Learned estimates of DFT results for materials that may not exist:

With ML-HSE06, we obtain for the (11-20) surface of SbSiSe3 (R-3) (from the bulk band edges) an ionization potential of 5.24 eV.
Calculations on the (102) surface of Hg$_{2}$CdZnSe$_{4}$ (No. 121) (from the bulk band edges) with ML-HSE06 yield an ionization potential of 5.99 eV.
With ML-HSE06, we obtain for the (001) surface of Al$_{2}$Si$_{2}$O$_{7}$ (No. 96) (from the bulk band edges) an ionization potential of 9.01 eV.
With ML-r2SCAN, we obtain for the (110) surface of Y$_{4}$C$_{3}$ (No. 220) (from the bulk band edges) an ionization potential of 3.21 eV.
Calculations on the (11-20) surface of gadolinium fluoride (GdF$_{3}$) (No. 167) (from the bulk band edges) with ML-HSE06 yield an ionization potential of 11.10 eV.
Calculations on the (001) surface of Hf$_{2}$B$_{2}$O$_{7}$ (No. 62) (from the bulk band edges) with ML-HSE06 yield an ionization potential of 8.77 eV.
Calculations on the (10-4) surface of CaFeCl5 (P21/c) (from the bulk band edges) with ML-r2SCAN+U yield an ionization potential of 8.05 eV.
Calculations on the (130) surface of MgMnO3 (Cmcm) (from the bulk band edges) with ML-r2SCAN+U yield an ionization potential of 5.57 eV.